Rough figures, taken from calculations and perturbed at random

approximate HSE06 gives the La_Hf-Ti_Hf pair in zircon-type HfSiO4 a binding energy for all-neutral constituents of 0.53 eV.
approximate HSE06 predicts that the 1NN complex of an interstitial O atom with Si occupying one Zr site in monoclinic ZrO2 has a binding energy of the complex formed via Si_Zr(0) + O_i(+1) → Si_Zr–O_i(+1) of 1.28 eV.
approximate HSE06 gives substitutional C on the O sublattice paired with a F atom occupying an O site in monoclinic HfO2 [P21/c] (remark: C_O–F_O(+7) has rearranged away from the named sites; C_O–F_O(+7) may not be converged; the host may rearrange around C_O(+6); C_O(+6) may not be converged) a binding energy (positive if they attract) (C_O(+6) + F_O(+1) → C_O–F_O(+7)) of -1.05 eV.
approximate HSE06 gives Se_Si bound to a nearest-neighbour Si vacancy with charge 0 in Si [Fd-3m] (diamond-cubic, unpaired electrons: 2) (remark: If the spin changes on the way, to 0 unpaired electrons, the barrier in r2SCAN could be as low as 2.00 eV; If the spin changes on the way, to 0 unpaired electrons, the barrier in HSE06 could be as low as 2.01 eV) a long-range migration barrier (in all three dimensions) of 2.27 eV.
approximate HSE06 predicts that the Ti_Al-Zn_Al pair in α-Al2O3 [R-3c] has a defect-pair binding energy for Ti_Al(-1) + Zn_Al(-1) → Ti_Al–Zn_Al(-2) of -0.29 eV.
approximate HSE06 predicts that the first-neighbour pair formed by Ta occupying one Hf site and substitutional La on the Zr site in HfZrO4 [Pc] (an ordered alloy) (remark: the host may rearrange around La_Zr–Ta_Hf(+2); the host may rearrange around La_Zr(+1)) has a binding energy of the pair in charge state +2 of 0.42 eV.
approximate HSE06 gives the Li interstitial directly beside the C_O substitutional defect in β-Ga2O3 (remark: C_O–Li_i(+5) may not be converged; the host may rearrange around C_O–Li_i(+4); the host may rearrange around C_O–Li_i(+5)) a E(+5/+4) − E_VBM of 1.26 eV.
approximate HSE06 predicts that a complex of Li substituting for Zn and the Zn vacancy in InGaZnO4 [P2/m] (an ordered alloy) (remark: the host may rearrange around Li_Zn–v_Zn(0); the host may rearrange around v_Zn(+1); a lower state of v_Zn(+1) may be missing) has a binding energy (Fermi level at the valence band's top) of 0.4 eV.